{"compound": "amorphous SiO2/HfO2 with an oxide layer of 75% Na and 25% Ga", "method": "ML-r2SCAN", "remark": "a learned potential made the glass; this method failed a lab check; the HfO2 is largely crystalline", "shift in threshold voltage [V]": -1.212}